| Formula | Symmetry | System | Method | Remark | Result |
|---|---|---|---|---|---|
| 2L-PSO4(OH) | - | - | ML-r²SCAN+rVV10 | this method failed a lab check | interlayer separation energy 0.240 J/m2 |
| monolayer WSSe (S side down) on Zn(0001) | - | - | ML-r²SCAN+rVV10 | - | energy per unit area to separate the interface into unrelaxed slabs 0.45 J/m2 |
| PtY6P2S3 | C2/m | - | ML-r2SCAN meta-GGA | - | E_f -1.97 eV per atom |
| amorphous Si2Nb2O9 on InP | - | - | ML-r²SCAN with hybrid band edges | a learned potential made the glass; this method failed a lab check | band offset CBM(Si2Nb2O9) − CBM(InP) 1.76 eV |
| MnPbCs2Cl6 | Fm-3m | - | ML-r²SCAN+U+rVV10 | - | predicted E_g 3.64 eV |
| ThTe2 | P-3m1 | P_Te defect | ML-HSE06 hybrid DFT | further charges may be stable | charge-state transition level (-1/0) referenced to the VBM 0.23 eV |
| Hf2OAl3 | P63/mmc | (10-10) surface plane | ML-r2SCAN meta-GGA | - | work function φ 3.81 eV |
| NbN(100)/monolayer WSSe (S side down) junction | - | - | ML-r²SCAN+rVV10 with HSE06 band edges | this method failed a lab check | Φ_Bn 0.31 eV |
| a-Si16.8Bi16.1B3.7O63.4 | - | - | ML-r²SCAN with HSE06's shift | a learned potential made the glass; this method failed a lab check | predicted Tauc gap 4.17 eV |
| BaB2TeO6 | R-3 | - | ML-r2SCAN meta-GGA | without LO-TO splitting | highest phonon wavenumber at q = 0 (without LO–TO splitting) 1252 cm^-1 |
| a-Si20.8B7Y4.2Zr3.2O64.8 | - | - | ML-r²SCAN+rVV10 | a learned potential made the glass | formation energy per atom -3.04 eV per atom |
| Pnma TiSi(110) on Fm-3m LiI(100) | - | - | ML-r²SCAN+rVV10 | this method failed a lab check | work of interfacial separation 0.54 J/m2 |